A fitted model's guesses for possibly hypothetical materials

With ML-r²SCAN, we obtain for ordered Sr₁.₅Ca₁.₅Zn₂ [#38] a permittivity at 633 nm (ε1) of -10.5.

With ML-r²SCAN+rVV10, we obtain for Ca₂TaVP₂ [#187] a permittivity at 633 nm (ε1) of 4.5.

Calculations on Sc4In3Zn2 [C2/m] with ML-r²SCAN yield a permittivity at 633 nm (ε1) of 0.6.

With ML-r²SCAN, we obtain for HgAuSn₃ [#107] a permittivity at 633 nm (ε1) of -22.5.

Calculations on AlCu₇ [#225] with ML-r²SCAN yield a permittivity at 633 nm (ε1) of -12.3.

With ML-r²SCAN, we obtain for TiNb3Ru4 [P4/mmm] a permittivity at 633 nm (ε1) of 12.7.

With ML-r²SCAN, we obtain for ZrNb₄CuPdW₃ [#157] a permittivity at 633 nm (ε1) of -3.7.

Calculations on HfMnFeCo₂Si₃ [#160] with ML-r²SCAN yield a permittivity at 633 nm (ε1) of 7.7.

With ML-r²SCAN, we obtain for LaRuSi₂ [#11] a permittivity at 633 nm (ε1) of 6.4.

With ML-r²SCAN, we obtain for LaPd₂Rh₃ [#121] a permittivity at 633 nm (ε1) of -10.3.

Calculations on Ca₆Ni₂Ta [#71] with ML-r²SCAN yield a permittivity at 633 nm (ε1) of -5.8.

With ML-r²SCAN, we obtain for Ca3Pd2In2 [Immm] a permittivity at 633 nm (ε1) of -8.4.

Calculations on Sc2Ga2Sn3Bi3 [P-42m] with ML-r²SCAN yield a permittivity at 633 nm (ε1) of -15.9.

With ML-r²SCAN, we obtain for TiYP [#62] a permittivity at 633 nm (ε1) of 2.6.

Calculations on Ce₃ZrP [#71] with ML-r²SCAN yield a permittivity at 633 nm (ε1) of -5.6.

With ML-r²SCAN, we obtain for Zr7Si2Mo4Ir5 [R3] a permittivity at 633 nm (ε1) of 7.2.

With ML-r²SCAN, we obtain for Zr3Ga5 [Cmcm] a permittivity at 633 nm (ε1) of 5.3.

Calculations on Y3PtAl2 [P4/mmm] with ML-r²SCAN yield a permittivity at 633 nm (ε1) of -2.2.

With ML-r²SCAN, we obtain for La₂Pt₃ [#64] a permittivity at 633 nm (ε1) of 5.4.

Calculations on SrMg₂Au₄ [#71] with ML-r²SCAN yield a permittivity at 633 nm (ε1) of -10.7.

With ML-r²SCAN, we obtain for BaRu₅Ge₄ [#123] a permittivity at 633 nm (ε1) of 3.8.

Calculations on Te₅Ga₂Sn [#139] with ML-r²SCAN yield a permittivity at 633 nm (ε1) of 6.9.

Calculations on BaMg₁₅Zn₃Ni₃ [#194] with ML-r²SCAN yield a permittivity at 633 nm (ε1) of -15.2.

Calculations on SnIrPt₆ [#123] with ML-r²SCAN yield a permittivity at 633 nm (ε1) of -8.2.

Calculations on BaIr₂Si₂ [#70] with ML-r²SCAN yield a permittivity at 633 nm (ε1) of 4.3.

With ML-r²SCAN, we obtain for MgAgPt4Al2 [R-3m] a permittivity at 633 nm (ε1) of -7.5.

Calculations on Ir7Si [Fm-3m] with ML-r²SCAN yield a permittivity at 633 nm (ε1) of -6.6.

With ML-r²SCAN, we obtain for Sr₂Zn₂Sn [#65] a permittivity at 633 nm (ε1) of -5.5.

With ML-r²SCAN+rVV10, we obtain for Ni₂WSe₄ [#121] a permittivity at 633 nm (ε1) of 5.7.

Calculations on NaSc₅Si₃Ge₃ [#12] with ML-r²SCAN yield a permittivity at 633 nm (ε1) of 5.6.

Calculations on Y₆Si₂Al [#71] with ML-r²SCAN yield a permittivity at 633 nm (ε1) of 1.2.

With ML-r²SCAN+rVV10, we obtain for La₅GeSe₄ [#87] a permittivity at 633 nm (ε1) of 3.2.